Machine-learned estimates follow: all values approximate what the named method would give, and none is a calculation or measurement. Some random noise has been added.

In the case of Ru on Ge's site next to interstitial Pt in zinc-blende SiGe (F-43m, an ordered alloy), the binding energy (positive if they attract) (between neutral defects) from surrogate HSE06 is about 1.6 eV.
The best-site segregation energy (interface minus semiconductor interior) obtained with surrogate r²SCAN for substitutional Be where NbN (rock salt) meets Si(001) (remark: an idealized interface) is -1.5 eV.
Within surrogate r²SCAN, the interfacial segregation energy (energy at the preferred interface site, taking the semiconductor interior as zero) for Se occupying one Si site at the SiGe(001) face beneath a layer of Si₀.₆Ca₀.₄O₁.₁₆N₀.₂₉ (remark: an idealized interface; a learned potential made the glass) comes to -1.3 eV.
For the segregation energy (energy change on moving the dopant from inside the semiconductor to its most stable interface site) for Nb₃Ge on Si(001) with the H interstitial at the interface (remark: an idealized interface), the surrogate r²SCAN value is -1.5 eV.
The pair binding energy (> 0 is attractive) for neutral pair from neutral constituents obtained with surrogate HSE06 for a gallium–antimony divacancy (V(Ga)–V(Sb)) in zinc-blende GaSb (F-43m) is 1.9 eV.
With exchange and correlation described by surrogate HSE06, the sequential binding energy (energy with which the preformed neutral cluster holds one further neutral interstitial) for an interstitial Pd atom trapped by a single Ga4V defect in silicon is 2.7 eV.
We report the surrogate HSE06 binding energy of the complex for neutral pair from neutral constituents (isolated defects minus complex) for N on O's site next to Ru on Hf's site in HfSiO4 (I41/amd) as about 1.8 eV.
